Output of a DFT surrogate for materials that may not exist (not simulated directly)

Formula	Method	Remark	Result
GaAs0.25P0.75/In0.125Ga0.875As0.875Sb0.125 on GaAs(001)	ML-HSE06+SOC	this method failed a lab check	barrier height for electrons going from GaAs₀.₂₅P₀.₇₅ to In₀.₁₂₅Ga₀.₈₇₅As₀.₈₇₅Sb₀.₁₂₅ -0.29 eV
In₀.₂₅Ga₀.₇₅As₀.₁₂₅Sb₀.₈₇₅/AlAsSb (Sb content 43.75%) heterojunction on a (110) Al₀.₂₅Ga₀.₇₅Sb substrate	ML-HSE06+SOC	this method failed a lab check	barrier height for electrons going from In₀.₂₅Ga₀.₇₅As₀.₁₂₅Sb₀.₈₇₅ to AlAs₀.₅₆₂₅Sb₀.₄₃₇₅ 0.35 eV
Al₀.₄₃₇₅Ga₀.₅₆₂₅As₀.₅₆₂₅P₀.₄₃₇₅/In₀.₁₈₇₅Al₀.₈₁₂₅As₀.₉₃₇₅Sb₀.₀₆₂₅ heterojunction on a (001) Ge substrate	ML-HSE06+SOC	this method failed a lab check	barrier height for electrons going from Al₀.₄₃₇₅Ga₀.₅₆₂₅As₀.₅₆₂₅P₀.₄₃₇₅ to In₀.₁₈₇₅Al₀.₈₁₂₅As₀.₉₃₇₅Sb₀.₀₆₂₅ 0.02 eV
ZnSeTe (Te content 25%)/Zn₀.₁₂₅Cd₀.₅Mg₀.₃₇₅S heterojunction on a (001) ZnSe substrate	ML-HSE06+SOC	this method failed a lab check	barrier height for electrons going from ZnSe₀.₇₅Te₀.₂₅ to Zn₀.₁₂₅Cd₀.₅Mg₀.₃₇₅S -0.35 eV
AlGaAs (Al content 50%)/InGaP (In content 56.25%) heterojunction on a (110) GaAs substrate	ML-HSE06+SOC	this method failed a lab check	barrier height for electrons going from Al₀.₅Ga₀.₅As to In₀.₅₆₂₅Ga₀.₄₃₇₅P -0.24 eV
InAlN (In content 12.5%)/GaN heterojunction on a (101̄0) Al₀.₂₅Ga₀.₇₅N substrate	ML-HSE06+SOC	this method failed a lab check	barrier height for electrons going from In₀.₁₂₅Al₀.₈₇₅N to GaN -0.50 eV
AlAsP (P content 31.25%)/InAlAs (In content 43.75%) heterojunction on a (001) AlP₀.₉₃₇₅Sb₀.₀₆₂₅ substrate	ML-HSE06+SOC	this method failed a lab check	barrier height for electrons going from AlAs₀.₆₈₇₅P₀.₃₁₂₅ to In₀.₄₃₇₅Al₀.₅₆₂₅As 0.12 eV
AlSb/In₀.₃₁₂₅Ga₀.₆₈₇₅As₀.₂₅Sb₀.₇₅ heterojunction on a (001) InP substrate	ML-HSE06+SOC	this method failed a lab check	barrier height for electrons going from AlSb to In₀.₃₁₂₅Ga₀.₆₈₇₅As₀.₂₅Sb₀.₇₅ -0.35 eV